Properties predicted by machine learning for possibly hypothetical materials (not simulated directly)

Crystal & Symmetry & System & Theory & Remark & Result \\
\hline
amorphous Si81Sr19 oxynitride with 29% N & - & - & ML-r2SCAN with HSE06's shift & a learned potential made the glass; this method failed a lab check & predicted Tauc-plot optical bandgap 5.38 eV \\
SrGa₂O₄ & P2₁/c & Cl_O defect, at the allowed chemical potentials that minimize its formation energy & ML-r2SCAN with HSE06 band edges & further charges may be stable & defect formation enthalpy with the Fermi energy at midgap 0.70 eV \\
CdTe (110) (F-43m)/In₄Sn₃O₁₂ (01-1) (P-1) interface & - & - & ML-r2SCAN+rVV10 & this method failed a lab check & work of separation 0.66 J m-2 \\
PdGa₃Sn₆ & P3m1 & - & ML-r2SCAN meta-GGA & - & shear modulus G 17.1 GPa \\
crystalline Pt3ZrC4 on amorphous HfO2 & - & - & ML-r2SCAN meta-GGA & a learned potential made the glass & work of separation W_sep without relaxation 2.08 J m-2 \\
Te & R-3m & dilute V solute & ML-r2SCAN+rVV10 & - & solution enthalpy referenced to the pure solute element -0.70 eV \\
Ni₅ZnSe & P4/mmm & - & ML-r2SCAN meta-GGA & - & ρ(300 K) 28.0 micro-ohm cm \\
Sn₂O(CN₂) & Pccn & Vac_Sn defect & ML-HSE06 hybrid DFT & further charges may be stable & (0/-1) level relative to the valence band maximum 0.00 eV \\
BeZr2O5 & P21/c & - & ML-r2SCAN meta-GGA & - & formation energy per atom -3.47 eV atom⁻¹ \\
Rb3AuSe2 & R-3c & - & ML-r2SCAN meta-GGA & without LO-TO splitting & highest Γ-point phonon frequency 231 cm-1 \\
Ba3Rh on amorphous Al2O3 & - & - & ML-r2SCAN meta-GGA & a learned potential made the glass; this method failed a lab check & effective metal work function 3.24 eV \\
Ca₇SnGe₈Te₁₆ & P4/mmm & - & ML-r2SCAN+rVV10 & - & lattice contribution to the thermal conductivity at 300 K (directional average, single isotope per element, r2SCAN + BTE) 1.41 W/m·K \\
MgF₂ (110)/Sr (001) interface & - & - & ML-r2SCAN+rVV10 with HSE06 band edges & - & E_c − E_F at the interface 1.31 eV \\
H-terminated diamond (111)–Pd interface & - & - & ML-r2SCAN meta-GGA & - & energy per unit interface area 0.48 J m-2 \\
Li2FeO2 & Immm & - & ML-r2SCAN and HSE06 & - & low-frequency dielectric constant 8.8 \\
CdSe/Mg₀.₈₁₂₅Zn₀.₁₈₇₅Te (substrate: CdTe(001)) & - & - & ML-HSE06 with spin–orbit coupling & this method failed a lab check & conduction band offset E_c(Zn₀.₁₈₇₅Mg₀.₈₁₂₅Te) − E_c(CdSe) 1.52 eV \\